Learned estimates of DFT results (not calculations):

| formula | functional | remark | work of separation [J/m²] |
|---|---|---|---|
| Pt3Sn (111) bonded to Ti-terminated Ti2AlN (0001) | ML-r2SCAN+rVV10 | this method failed a lab check | 5.16 |
| Cr (110) bonded to SnO2 (100) | ML-r2SCAN+rVV10 | this method failed a lab check | 3.60 |
| Rh (111) bonded to NbO (110) | ML-r2SCAN+rVV10 | this method failed a lab check | 3.95 |
| Cu (001) bonded to Zr-terminated ZrB2 (0001) | ML-r2SCAN+rVV10 | this method failed a lab check | 4.11 |
| CuPd (110) bonded to WSi2 (110) | ML-r2SCAN+rVV10 | this method failed a lab check | 3.90 |
| CuAu(101) on Al-ended Ti2AlC(0001) (211 MAX structure) | ML-r2SCAN+rVV10 | this method failed a lab check | 2.96 |
| Co(0001) on Zr-ended CaZrO3(010) (orthorhombic perovskite structure) | ML-r2SCAN+rVV10 | this method failed a lab check | 1.54 |
| TiN (001) bonded to VC (110) | ML-r2SCAN+rVV10 | this method failed a lab check | 3.04 |
| Nb (110) bonded to MoB (112) | ML-r2SCAN+rVV10 | this method failed a lab check | 4.79 |
| Al3Sc(111) on PbF2(110) (fluorite structure) | ML-r2SCAN+rVV10 | this method failed a lab check | 0.92 |
| V (110) bonded to LiF (001) | ML-r2SCAN+rVV10 | this method failed a lab check | 0.33 |
| Fe (110) bonded to diamond-type C (111) | ML-r2SCAN+rVV10 | this method failed a lab check | 2.51 |